Surrogate-model predictions

At the estimated r2SCAN+rVV10 level, cubic Rb2SnCl6(110) covered by L12 Ni3Si(100) (remark: this method failed a lab check: work of separation) shows a work of separation of 1.18 J/m².